Estimates, from a fitted model

Columns: ML-estimated bulk modulus [GPa]; ML-estimated Debye temperature [K]; ML-estimated room-temperature thermal conductivity [W/mK]; ML-estimated shear modulus [gigapascals]
NdCr4Al8: 107 485 5.7 73
Mg8I (I4/mmm): 34.2 312 32.4 18.5
Ta2H: 207 314 35.7 82
Sm2Ti6Cr2C7Ge2: 164 545 12.0 107
GdB0.35Pd2.9Au0.1 (Pm-3m): 144 246 17.7 47.0
FeAsP3: 124 597 9.5 111
BaMg3Ti4O12: 148 581 2.97 86
ZnCr3: 145 489 9.7 80
Dy2VIn2Cu2: 84 260 14.4 42.0
Rb2Al2As2O9: 41.0 352 2.21 25.1
Ga3Fe5: 129 361 10.6 52
Nb3Zn (Pm-3n): 178 275 14.6 47.2
Mg5Ga2Sb6 (Pbam): 43.0 241 2.52 23.2
Ta2Si3: 196 492 17.9 137
Ni3Sb7: 99 259 34.3 42.3
Tm0.52Ni1.48O3: 183 473 3.71 70